Estimates, from a fitted model

Columns: ML-estimated energy gap [electronvolts]; ML-estimated volume per atom [Å^3]; ML-estimated Debye temperature θ_D [K]; ML-estimated thermal conductivity k [W m⁻¹ K⁻¹]
H1.6Cd0.4: 5.11 11.49 230 2.58
Cd2P3Eu: 0.99 22.7 260 2.14
Rb5Cu2As3Te9: 0.85 35.6 140 0.65
Ag2Ge0.96Sn0.04S3: 1.95 22.2 210 0.251
Sr1.3Ba0.7ScSbO6: 4.00 13.36 530 3.52
Mg0.5Ca0.5Lu2Se4: 2.40 26.5 210 1.95
Mn(AsS3)2: 1.81 21.9 230 2.98
In1.74Al0.26CuS3.5: 1.57 21.5 270 1.87